A fitted model's guesses for real and hypothetical materials

Q: What does ML-r2SCAN give for the (001) surface plane of Rb2DyReO6 (rubidium dysprosium rhenium oxide) (space group P21/c, monoclinic) (remark: 4f levels left out)?
A: The VBM depth below vacuum is 4.3 eV.

Task: estimate the ML-r2SCAN+rVV10 with HSE06 band edges result for a cubic ZnGa2O4(111)/6H SiC(0001)A heterostructure, coincidence cell 2.
Answer: valence-band edge of ZnGa2O4 above that of SiC -3.7 eV

Q: What does ML-r2SCAN give for IrHf on amorphous Al2O3 (remark: a learned potential made the glass)?
A: The work of separation with slabs frozen at the interface geometry is 3.2 J m⁻².

Task: estimate the ML-r2SCAN result for Ga3O20ScTi4Y4 (space group P-1, triclinic).
Answer: CBM effective mass 2.8 m₀

Task: estimate the ML-RPBE result for the (130) surface plane of Hf3MoO (hafnium molybdenum oxide) (space group Cmcm, orthorhombic).
Answer: RPBE ΔE_ads(*Cl) -2.5 eV

Task: estimate the ML-HSE06 on a learned potential's paths result for Ba migration by the interstitial mechanism in Ba6ZrO8 (space group Fm-3m) (charge: 2, path: the easiest).
Answer: migration energy ΔEm 1.7 eV

Q: What does ML-PBEsol give for the (210) surface plane of FeRhAl intermetallic (space group Pnma, orthorhombic)?
A: The E_vac − EF is 4.7 eV.

Q: What does ML-r2SCAN give for TmTa5B12 (space group P6/mmm)?
A: The shear modulus G is 224 GPa.

Q: What does ML-r2SCAN+rVV10 with HSE06 band edges give for a Cd(0001)/La-terminated La2SiO5(010) (X1 oxyorthosilicate structure) stack?
A: The electron injection barrier is 2.3 eV.

Q: What does ML-r2SCAN give for the (001) surface plane of O3Si2Te (space group Ima2, orthorhombic)?
A: The surface energy γ is 1.0 J m⁻².

Q: What does ML-r2SCAN+rVV10 give for the (10-1) surface plane of As2Ba2S6 (space group P21/c, monoclinic)?
A: The surface energy γ is 0.4 J m⁻².

Q: What does ML-r2SCAN give for K3S3ScSe3Y2 (space group Cc, monoclinic)?
A: The hole effective mass is 0.8 m₀.

Task: estimate the ML-r2SCAN with HSE06 band edges result for a Re_{F} center in NaReF6 (sodium rhenium fluoride) (space group P42/mcm, tetragonal) (remark: further charges may be stable).
Answer: E(0/−) - E_VBM 2.7 eV

Q: What does ML-r2SCAN give for the (001) surface plane of nickel diarsenide (space group C2/c, monoclinic) (from the bulk band edges)?
A: The VBM depth below vacuum is 5.1 eV.

Task: estimate the ML-r2SCAN result for the (103) surface plane of Ce2Rh4Pt2B (cerium rhodium platinum boride) (space group I4/mmm, tetragonal).
Answer: adsorption energy of H2O calculated with the r²SCAN functional -0.8 eV

Task: estimate the ML-r2SCAN+rVV10 result for an Ir(111)/TiC(001) (rock salt structure) stack (remark: this method failed a lab check).
Answer: work of interfacial separation per unit area 3.6 J m⁻²